# A fitted model's guesses for known or invented materials (not first-principles results)

ThMgSbN (P4/nmm) by ML-r²SCAN -> m$_{e}$* 0.42 m_0
CsScZnTe3 (Cmcm) by ML-r²SCAN+rVV10 -> m$_{e}$* 0.75 m_0
Al$_{6}$H$_{5}$C$_{9}$N$_{6}$Cl$_{7}$ (No. 12) by ML-r²SCAN+rVV10 -> m$_{e}$* 2.63 m_0
TiNaRb$_{2}$OF$_{5}$ (No. 107) by ML-r²SCAN -> m$_{e}$* 23.9 m_0
C$_{8}$H$_{12}$Cu$_{2}$O$_{8}$P$_{2}$ (No. 14) by ML-r²SCAN+rVV10 -> m$_{e}$* 15.2 m_0
K2Sc2AgBiCl12 (C2) by ML-r²SCAN+rVV10 -> m$_{e}$* 10.7 m_0
Cs5NbS4Cl2 (Amm2) by ML-r²SCAN+rVV10 -> m$_{e}$* 2.22 m_0
Mg14ZnVO16 (Pmmm) by ML-r²SCAN+U -> m$_{e}$* 0.36 m_0